# Properties predicted by machine learning (not first-principles results)

At the ML-r²SCAN level, K₃AcLa₂W₆O₂₄ (R3m) shows a mean κ_lat at room temperature with no phonon–isotope scattering (r2SCAN phonon BTE) of 1.3 W/(m K).
At the ML-r²SCAN level, Ti₃Fe₂Co₄Pt₄(0001) surface (P-3m1) shows an electron work function of 4.7 eV.
At the ML-r2SCAN+rVV10 with HSE06 band edges level, Ir(110)/single-layer ZrS₂ (remark: this method failed a lab check) shows an n-SBH of 0.7 eV.
At the ML-HSE level, Li₂AlBO₄ (I-4) shows an estimated band gap of 7.9 eV.